Neural-network predictions (not calculations):

Se46Si29As14Sb11 glass; ML-r²SCAN with HSE06's shift (remark: a learned potential made the glass; this method failed a lab check); predicted Tauc optical gap: 1.58 eV
Co3InSnS2 [R-3m, rhombohedral], P(S), in the growth limit that most favours this defect; ML-r²SCAN with HSE06 band edges (remark: further charges may be stable); E_form (E_F at midgap): 0.75 eV
C5H7BiO [P-1, triclinic]; ML-r²SCAN+rVV10; conduction-band effective mass: 1.84 m_e
C3H16Cd2N2O14Cr3 [P-1, triclinic]; ML-r²SCAN+rVV10; effective mass of a hole (m*_h): 17.7 m_e